ML-r2SCAN+rVV10 predicts that non-crystalline W0.38Al0.37Hf0.25O2.195 (remark: a learned potential made the glass) has a formation energy E_f of -2.9 eV/atom.

ML-r2SCAN+rVV10 with HSE06 band edges gives H in an interstitial position in copper tantalum telluride (Cu3TaTe4) [P-43m] (remark: further charges may be stable) a trap level E_t − E_v (+1/0) of 0.5 eV.

ML-r2SCAN with HSE06 band edges predicts that YRh on AlN(10-10) (remark: this method failed a lab check) has a barrier height Φ_Bn of 2.6 eV.

ML-r2SCAN+rVV10 gives BeSiS3 [P42/mnm] (temperature: 300) an average lattice thermal conductivity κ_L at room temperature without isotope scattering (Boltzmann transport equation, r2SCAN) of 18 W m-1 K-1.

ML-GGA-PBEsol predicts that the (010) surface of PdTe [Imm2] has a work function Φ of 4.9 eV.

an ML model of the study of a defect (r2SCAN, against HSE06's band edges) gives Zn in an interstitial position in Al5C3N [P6_3/mmc] (remark: further charges may be stable) a defect formation energy at mid-gap under the most favorable growth conditions of 3.2 eV.

ML-r²SCAN predicts that TaPr3O7 [Cmcm] has an electron effective mass of 1.8 m0.

ML-HSE predicts that the (10-1) UTlO3F surface [P2_1/m] (from the bulk band edges) has a valence band maximum below the vacuum level of 6.9 eV.

ML-r2SCAN+rVV10 gives non-crystalline As0.03Sb0.67B0.2Te0.1 (remark: a learned potential made the glass) an E-modulus of 37 GPa.

ML-r2SCAN, with PBEsol+U's ε∞ predicts that Ca3MnO4 [Cmmm] has a static ε_r of 21.

ML-r²SCAN gives InMoB2O6 [R-3] a bulk elastic modulus of 183 GPa.

ML-r²SCAN gives Fe4Co2TeSe5 [P-6m2] a predicted E_g of 0.0 eV.